Estimates, from a fitted model

Columns: ML-estimated E_g [electron-volts]; ML-estimated average volume per atom [Å^3]; ML-estimated Debye temperature [K]; ML-estimated static dielectric constant ε_s; ML-estimated shear modulus μ [GPa]
CaZrO0.41S2.59 is 2.37, 20.4, 353, 38, 39.6
ScBa1.2Sr0.8GaS5 is 2.83, 24.1, 293, 14, 28.7
In3As1.89P1.11 is 0.72, 26.9, 261, 14, 31.0
YHoV2Se8 is 0.76, 24.0, 214, 15, 21.4
BrCs0.8Rb0.2 is 6.83, 40.0, 144, 6.4, 8.2
orthorhombic Ag2Zn3Se4 (Ibam, orthorhombic) is 1.77, 22.6, 214, 11, 20.2
Sr0.8La1.2FeSbO6 is 1.84, 12.99, 437, 19, 68
BiNbSe4 is 0.70, 25.2, 180, 42, 18.6
CuZn1.85Ba0.15ScS4 is 2.08, 19.35, 329, 13, 32.5
Rb2ZnV2Se11 is 1.20, 27.6, 171, 10, 10.8
CsIn7Se11 (Cmce) is 1.79, 29.7, 169, 12, 13.7
Bi0.79Sb1.21Se3 (Pnma) is 0.91, 27.4, 169, 90, 15.0
Li2SrGe0.92Re0.08S4 is 2.75, 20.8, 317, 10, 23.0
KMn2O2 is 2.33, 14.48, 371, 13, 36.1
Sc0.16Ga0.84S is 2.25, 21.3, 278, 12, 24.7
KGe12PH24O6 is 3.69, 13.79, 245, 7.2, 9.2